Q: What does an ML model of the study of adsorption in HSE06 (starting from r²SCAN's structures) give for a (112)-oriented surface of Mg-Al-Zn compound MgAl7Zn (No. 25)?
A: The hybrid-DFT (HSE06) adsorption energy for *H is -0.06 eV.

Task: estimate the ML model of the study of adsorption in HSE06 (starting from r²SCAN's structures) result for a (001)-oriented surface of La1 N1 Sn2 (No. 71).
Answer: hybrid-DFT (HSE06) adsorption energy for *S -0.97 eV